Crystal; Space group; System; Method; Remark; Result
rhombohedral Hg2Li2Pb4PdV; R-3m; -; ML-r2SCAN; -; K_0 49.0 GPa
monoclinic Ca2K3O6Pu; C2/m; neutral oxygen vacancy, under oxygen-rich conditions; ML-PBEsol; -; formation energy 4.98 eV
melt-quenched amorphous Al26.4Ti11.3O62.3; -; -; ML-r2SCAN; a learned potential made the glass; ε_s 13.4
Zr5Si3 contact on InGaAs2 (110); -; -; ML-r2SCAN; -; interfacial energy per unit area (γ_int) 0.21 J/m²